Machine-learning estimates, not calculations

formula, method, remark, work of separation [J/m²]
FeAl6 (001)/PtSe2 (0001) interface, ML-r²SCAN+rVV10, -, 0.91
Pb (100)/hexagonal CdS (11-20) interface, ML-r²SCAN+rVV10, this method failed a lab check: work of separation, 0.47
YZn (110)/AlAsO4 (10-12) interface, ML-r²SCAN+rVV10, this method failed a lab check: work of separation, 3.28
Pt2Ge3 (100)/LaYO3 (001) interface, ML-r²SCAN+rVV10, this method failed a lab check: work of separation, 1.54
Cu3Al (100)/YAg (100) interface, ML-r²SCAN+rVV10, -, 2.84
Co (0001)/Y-terminated YB2 (0001) (aluminium diboride type) interface, ML-r²SCAN+rVV10, "this method has passed no lab check, and failed one on pairs that react", 3.37
MgCu2 (110)/Cu2SnTe3 (010) interface, ML-r²SCAN+rVV10, -, 1.59
LaCu2 (0001)/Dy (10-11) interface, ML-r²SCAN+rVV10, -, 2.63
ZrTe (10-11)/V2C (111) interface, ML-r²SCAN+rVV10, -, 3.12
Si (111)/BaO2H2 (001) interface, ML-r²SCAN+rVV10, -, 1.21
P6/mmm VB2(10-11) on P42/mnm TaO2(100), ML-r²SCAN+rVV10, -, 1.38
CaGe2O5 (010)/tetragonal GeO2 (110) interface, ML-r²SCAN+rVV10, -, 1.14
I4/mmm TiGa3(112) on P-31m Ta2N(10-10), ML-r²SCAN+rVV10, -, 3.68
Pb (100)/LaOF (100) interface, ML-r²SCAN+rVV10, this method failed a lab check: work of separation, 0.51
Cu3TaTe4 (110)/AlF3 (01-12) interface, ML-r²SCAN+rVV10, -, 0.36
P6/mmm FeSn(10-10) on I41/a SrMoO4(001), ML-r²SCAN+rVV10, this method failed a lab check: work of separation, 0.5